# A fitted model's guesses for real and hypothetical materials

With ML-DFT-r2SCAN, we obtain for orthorhombic K₂TaFeBi₃RuPt₄ (space group Cmmm) a ħω_p of 2.3 eV.

With ML-r2SCAN with HSE06 band edges, we obtain for a Mg dopant on a Dy site in monoclinic Dy₂O₃ (space group C2/m) (in the growth limit that most favours this defect) (remark: further charges may be stable) a formation energy for E_F in the middle of the band gap of -0.1 eV.